crystal & functional & VBO (SiGe − GaN) [eV] \\
\hline
cubic SiGe(110) grown on cubic GaN(110) & ML-r2SCAN+rVV10 with HSE06 band edges & 2.24 \\